Sr19Ga3Bi3Se3O26 [P-1] by ML-r2SCAN meta-GGA → electron polaron coupling constant α 4
monoclinic YAgPb3S4O [#4] by ML-r2SCAN meta-GGA → electron polaron coupling constant α 1.6